Estimated by a model fitted to DFT

rhombohedral As(0001) on an orthorhombic PbCl2(001) substrate | surrogate r2SCAN+rVV10 (remark: this method failed a lab check: work of separation) | work of separation (WoS): 0.26 J/m^2
cubic BAs(110) on a skutterudite IrSb3(110) substrate | surrogate r2SCAN+rVV10 | work of separation (WoS): 1.59 J/m^2
CuAu-I-type MnPt(101) on a tetragonal MnF2(101) substrate | surrogate r2SCAN+rVV10 (remark: this method failed a lab check: work of separation) | work of separation (WoS): 1.33 J/m^2
Fddd TiSi2(111) on P4/nmm LaOF(001) | surrogate r2SCAN+rVV10 (remark: this method failed a lab check: work of separation) | work of separation (WoS): 0.7 J/m^2